All results below come from a machine-learned surrogate that estimates what the named method would give; none is a calculation or measurement. Some random noise has been added.

In this work, the neutral complex binding energy for one Ti atom in an interstitial position as a nearest neighbour of one Cl atom in an interstitial position in diamond at the ML-HSE06 level is about 6.0 eV.
With exchange and correlation described by ML-r2SCAN, the bulk-to-interface segregation energy for substitutional As sitting between the Ir2Si (Co2Si type) film and the Si(111) surface (remark: an idealized interface) is -1.2 eV.
Based on ML-HSE06, the pairwise binding energy for the S interstitial next to a single Pt atom replacing Si in SiGe, ordered as zinc blende (the real alloy is random) (remark: all defects neutral) is estimated at 0.7 eV.
Result for the nearest-neighbour configuration of Mg occupying one Si site and interstitial W in SiGe, ordered as zinc blende (the real alloy is random), ML-HSE06 level, neutral-state binding energy: 1.77 eV.
With the ML-r2SCAN functional, the minimum segregation energy (interface minus semiconductor interior, at the most favourable site) for a single Cr interstitial at the buried interface of LaSn3-covered Si(001) (remark: an idealized interface) works out to about -1.0 eV.
The ML-HSE06 value of the defect-pair binding energy for a complex of Cl occupying one Si site and an interstitial Zn atom at nearest-neighbour separation in Si (Fd-3m) (remark: all defects neutral) is 2.7 eV.
Here the pair dissociation energy (energy needed to split the neutral pair into isolated neutral defects) for a defect pair in bulk 2H-WS2 with H at a site normally held by S next to Sc at an interstitial site is given by ML-HSE06 as about 1.4 eV.
Entry for an interface holding 3.50 ML of H between K(110) and LaB6(111) (calcium hexaboride structure) (remark: this method has passed no lab check, and failed one on pairs that react): ML-r2SCAN+rVV10 relaxed separation work (lower of the values for leaving the impurity on the film or on the substrate) = 1.00 J/m2.
Result for an interface holding N at a dose of 3.8e14 cm^-2 between La(001) and anti-CdI2-type Nb2C(01-11) (remark: not checked against measurements), ML-r2SCAN level, relaxed interfacial work of separation: about 1.9 J/m².
If ML-HSE06 is used for a defect pair in hafnon, HfSiO4 with a single N interstitial next to an interstitial Zr atom (remark: all defects neutral), the resulting pair binding energy is 5.71 eV.
Question: For TiGa3 (relaxed from COD 1533859) on Si(001) with Be substituting for Si at the interface (remark: an idealized interface), what is the interface segregation energy (lowest-energy interface site minus semiconductor bulk site) in ML-r2SCAN? Answer: -2.2 eV.
